Machine-learning estimates, not calculations

According to ML-predicted HSE06, a Sr–O defect pair (Sr_B–O_i) in h-boron nitride (remark: shallow levels aren't counted) has a transition level above valence band (0/-1) of 2.21 eV.
According to ML-estimated HSE06, a S–Sn defect pair (SN–SnAl) in wurtzite aluminum nitride has a binding energy (positive if they attract) (Fermi level at mid-gap) of -0.8 eV.
At the ML-predicted HSE06 level, an Al–F defect pair (AlSi–FSi) in diamond cubic silicon in No. 227 shows a binding energy (positive if they attract) (Al_Si(-1) + F_Si(+3) → Al_Si–F_Si(+2)) of 2.37 eV.
At the estimated HSE06 level, a Ti–Cu defect pair (Ti_W–Cu_i) in 2H-tungsten diselenide in No. 194 shows a binding energy (positive if they attract) (Ti_W(-1) + Cu_i(+1) → Ti_W–Cu_i(0)) of 0.61 eV.